Machine-learning estimates, not calculations

When substitutional Ta on the Hf site and substitutional Lu on the Hf site on neighbouring sites in ferroelectric orthorhombic HfO2 is calculated with ML-estimated HSE06 (remark: shallow levels aren't counted), the thermodynamic -2/-3 level above the valence band is 5.38 eV.